Estimated by a model fitted to DFT

Q: What does ML-HSE06 hybrid DFT give for Cu on Al's site next to N on O's site in theta-Al2O3 (C2/m) (remark: shallow levels aren't counted)?
A: The charge-state transition level (−/2−) referenced to the VBM is 3.54 eV.

Q: What does ML-HSE06 hybrid DFT give for the Y$_{\mathrm{Ga}}$–Zn$_{\mathrm{Ga}}$ center in gallium(III) nitride (remark: shallow levels aren't counted)?
A: The charge-state transition level (0/−) referenced to the VBM is 0.4 eV.

Task: estimate the surrogate HSE06 hybrid DFT result for the Cu$_{\mathrm{Si}}$–Ga$_{\mathrm{Si}}$ center in elemental silicon (remark: shallow levels aren't counted).
Answer: charge-state transition level (−/2−) referenced to the VBM 0.96 eV

Task: estimate the surrogate HSE06 hybrid DFT result for the Be$_{\mathrm{C}}$–N$_{\mathrm{i}}$ center in diamond (carbon) (remark: shallow levels aren't counted).
Answer: charge-state transition level (2+/+) referenced to the VBM 0.55 eV

Task: estimate the estimated HSE06 hybrid DFT result for the complex formed by B on the N site and a Zn-for-B substitution in h-boron nitride (remark: shallow levels aren't counted).
Answer: charge-state transition level (2−/3−) referenced to the VBM 5.2 eV

Task: estimate the ML-HSE06 hybrid DFT result for the N$_{\mathrm{O}}$–Y$_{\mathrm{Zr}}$ center in hafnium zirconate (Pc) (an ordered alloy) (remark: shallow levels aren't counted).
Answer: charge-state transition level (2+/+) referenced to the VBM 1.85 eV

Task: estimate the ML-HSE06 hybrid DFT result for the Ca$_{\mathrm{Zr}}$–V$_{\mathrm{Zr}}$ center in monoclinic zirconium oxide (P2$_{1}$/c) (remark: shallow levels aren't counted).
Answer: charge-state transition level (4−/6−) referenced to the VBM 2.67 eV

Task: estimate the estimated HSE06 hybrid DFT result for Be on Al's site next to Fe on Al's site in wurtzite AlN (P63mc) (remark: shallow levels aren't counted).
Answer: charge-state transition level (0/−) referenced to the VBM 1.19 eV

Q: What does ML-HSE06 hybrid DFT give for the Ni$_{\mathrm{i}}$–O$_{\mathrm{i}}$ center in gallium(III) arsenide (remark: shallow levels aren't counted)?
A: The charge-state transition level (+/0) referenced to the VBM is 0.19 eV.

Task: estimate the surrogate HSE06 hybrid DFT result for the Al$_{\mathrm{Ti}}$–In$_{\mathrm{Ti}}$ center in rutile titania (P4$_{2}$/mnm) (remark: shallow levels aren't counted).
Answer: charge-state transition level (0/2−) referenced to the VBM 0.61 eV

Q: What does ML-HSE06 hybrid DFT give for the As$_{\mathrm{Si}}$–Li$_{\mathrm{i}}$ center in zinc blende SiGe (an ordered alloy) (remark: shallow levels aren't counted)?
A: The charge-state transition level (2+/0) referenced to the VBM is 0.84 eV.

Task: estimate the ML-HSE06 hybrid DFT result for F on O's site next to Nb on Ga's site in β-Ga2O3 (C2/m) (remark: shallow levels aren't counted).
Answer: charge-state transition level (2+/+) referenced to the VBM 3.03 eV

Q: What does ML-HSE06 hybrid DFT give for the As$_{\mathrm{N}}$–I$_{\mathrm{N}}$ center in beta-trisilicon tetranitride (remark: shallow levels aren't counted)?
A: The charge-state transition level (2+/0) referenced to the VBM is 3.42 eV.

Task: estimate the ML-predicted HSE06 hybrid DFT result for Re on Hf's site next to interstitial Na in monoclinic HfO2 (P21/c) (remark: shallow levels aren't counted).
Answer: charge-state transition level (4+/3+) referenced to the VBM 1.74 eV

Task: estimate the surrogate HSE06 hybrid DFT result for the As$_{\mathrm{Ge}}$–P$_{\mathrm{Ge}}$ center in rutile germanium oxide (P4$_{2}$/mnm) (remark: shallow levels aren't counted).
Answer: charge-state transition level (2+/0) referenced to the VBM 3.06 eV

Task: estimate the ML-predicted HSE06 hybrid DFT result for the F$_{\mathrm{C}}$–Te$_{\mathrm{C}}$ center in 4H-carborundum (remark: shallow levels aren't counted).
Answer: charge-state transition level (2+/+) referenced to the VBM 1.9 eV

Task: estimate the estimated HSE06 hybrid DFT result for the Ag$_{\mathrm{Si}}$–Al$_{\mathrm{Si}}$ center in low quartz (silicon dioxide) (remark: shallow levels aren't counted).
Answer: charge-state transition level (0/−) referenced to the VBM 1.72 eV

Q: What does ML-HSE06 hybrid DFT give for the Zr$_{\mathrm{Sc}}$–H$_{\mathrm{i}}$ center in cubic scandium(III) oxide (Ia$\bar{3}$) (remark: shallow levels aren't counted)?
A: The charge-state transition level (0/2−) referenced to the VBM is 5.5 eV.

Q: What does estimated HSE06 hybrid DFT give for As on S's site next to Sc on Mo's site in 2H-MoS2 (P63/mmc) (remark: shallow levels aren't counted)?
A: The charge-state transition level (−/2−) referenced to the VBM is 0.83 eV.

Q: What does surrogate HSE06 hybrid DFT give for the Zr$_{\mathrm{Zn}}$–H$_{\mathrm{i}}$ center in zinc telluride (remark: shallow levels aren't counted)?
A: The charge-state transition level (+/−) referenced to the VBM is 1.72 eV.

Task: estimate the ML-predicted HSE06 hybrid DFT result for the Al$_{\mathrm{Ca}}$–Si$_{\mathrm{Ca}}$ center in alpha-calcium difluoride (remark: shallow levels aren't counted).
Answer: charge-state transition level (3+/+) referenced to the VBM 6.12 eV

Q: What does ML-HSE06 hybrid DFT give for the Re$_{\mathrm{In}}$–Sb$_{\mathrm{In}}$ center in cubic indium sesquioxide (remark: shallow levels aren't counted)?
A: The charge-state transition level (6+/5+) referenced to the VBM is 0.75 eV.

Task: estimate the ML-predicted HSE06 hybrid DFT result for the C$_{\mathrm{Si}}$–Ga$_{\mathrm{O}}$ center in zircon-type ZrSiO$_{4}$ (remark: shallow levels aren't counted).
Answer: charge-state transition level (5+/3+) referenced to the VBM 1.47 eV

Q: What does estimated HSE06 hybrid DFT give for the Ca$_{\mathrm{Zn}}$–Sr$_{\mathrm{Zn}}$ center in indium gallium zinc oxide (P2/m) (an ordered alloy) (remark: shallow levels aren't counted)?
A: The charge-state transition level (+/0) referenced to the VBM is 0.23 eV.